A fitted model's guesses for possibly hypothetical materials:

crystal	method	remark	result
BiScO₃(010)/TlCl(110) heterointerface	ML-r²SCAN+rVV10 with HSE06 band edges	-	valence band offset of BiScO₃ with respect to TlCl -0.78 eV
RbCl(100)/GaP(100) heterointerface	ML-r²SCAN+rVV10 with HSE06 band edges	-	valence band offset of RbCl with respect to GaP -3.22 eV
Fm-3m MgO(100) on Pca21 Bi2MoO6(120), fit 2	ML-r²SCAN+rVV10 with HSE06 band edges	-	valence band offset of MgO with respect to Bi₂MoO₆ 0.25 eV
LiF(100)/SnO₂(110) heterointerface	ML-r²SCAN+rVV10 with HSE06 band edges	-	valence band offset of LiF with respect to SnO₂ -2.11 eV
P(010)/BaZnOS(110) heterointerface	ML-r²SCAN+rVV10 with HSE06 band edges	-	valence band offset of P with respect to BaZnOS 0.89 eV
LiZnP(110)/SrBr₂(001) heterointerface	ML-r²SCAN+rVV10 with HSE06 band edges	-	valence band offset of LiZnP with respect to SrBr₂ 2.87 eV
TbN(100)/SrTiO₃(110) heterointerface	ML-r²SCAN+rVV10 with HSE06 band edges	4f levels left out	valence band offset of TbN with respect to SrTiO₃ 2.76 eV
P-31m SrSb2O6(10-11) on Fd-3m Si(110), fit 2	ML-r²SCAN+rVV10 with HSE06 band edges	-	valence band offset of SrSb₂O₆ with respect to Si -3.85 eV
P-3m1 La2O2Se(0001) on Fd-3m Ge(111)	ML-r²SCAN+rVV10 with HSE06 band edges	-	valence band offset of La₂O₂Se with respect to Ge -1.78 eV
Na₂S₅(110)/BaTe₃(001) heterointerface	ML-r²SCAN+rVV10 with HSE06 band edges	-	valence band offset of Na₂S₅ with respect to BaTe₃ 0.15 eV
LaOF(100)/CuInS₂(101) heterointerface	ML-r²SCAN+rVV10 with HSE06 band edges	-	valence band offset of LaOF with respect to CuInS₂ -1.89 eV
AlGaN₂(100) [wurtzite (11-20)]/Ge(110) heterointerface	ML-r²SCAN+rVV10 with HSE06 band edges	-	valence band offset of AlGaN₂ with respect to Ge -2.52 eV